ML-r2SCAN+rVV10 predicts that the rock salt-structured SrO(001)/Ta(110) interface (remark: this method failed a lab check) has a work of separation (WoS) of 1.27 J/m2.
ML-r2SCAN+rVV10 gives the Si3N4(0001) (β-silicon nitride type)/CuPd(110) interface (remark: this method failed a lab check) a work of separation (WoS) of 2.05 J/m2.
ML-r2SCAN+rVV10 predicts that the TiSi-terminated Mn5Si3-structured Ti5Si3(0001)/Pt3Sn(111) interface (remark: this method failed a lab check) has a work of separation (WoS) of 3.77 J/m2.
ML-r2SCAN+rVV10 gives the B-type pentoxide-structured Ta2O5(111)/Y(0001) interface (remark: this method failed a lab check) a work of separation (WoS) of 2.80 J/m2.
ML-r2SCAN+rVV10 predicts that the rock salt-structured KBr(110)/Ru(0001) interface (remark: this method failed a lab check) has a work of separation (WoS) of 0.58 J/m2.
ML-r2SCAN+rVV10 gives the B-terminated aluminium diboride-structured AlB2(0001)/Cd(0001) interface (remark: this method failed a lab check) a work of separation (WoS) of 1.34 J/m2.
ML-r2SCAN+rVV10 gives K(110) on SiO2(110) (rutile structure) (remark: this method failed a lab check) a work of separation (WoS) of 0.99 J/m2.
ML-r2SCAN+rVV10 predicts that the B-terminated aluminium diboride-structured NbB2(0001)/Rh(111) interface (remark: this method failed a lab check) has a work of separation (WoS) of 4.72 J/m2.
ML-r2SCAN+rVV10 gives the antifluorite-structured Li2O(111)/CoAl(110) interface (remark: this method failed a lab check) a work of separation (WoS) of 0.55 J/m2.
ML-r2SCAN+rVV10 gives the B-terminated CuAl2-structured Mo2B(001)/Ti(0001) interface (remark: this method failed a lab check) a work of separation (WoS) of 5.51 J/m2.
ML-r2SCAN+rVV10 predicts that the anti-anatase-structured Mo2N(001)/Ga(010) interface (remark: this method failed a lab check) has a work of separation (WoS) of 2.46 J/m2.
ML-r2SCAN+rVV10 gives Al3Sc(111) on Ta2O5(111) (B-type pentoxide structure) (remark: this method failed a lab check) a work of separation (WoS) of 1.22 J/m2.